At the ML-HSE06 level, hexagonal Cu3ScInSnO6 (#182) shows an estimated Eg of 1.76 eV.